Machine-learning estimates, not calculations

1. cubic LuMg(111)/orthorhombic GeSe(100): ML-r2SCAN+rVV10 (remark: this method failed a lab check: work of separation) work per unit area to separate the interface into two free surfaces 2.65 J m-2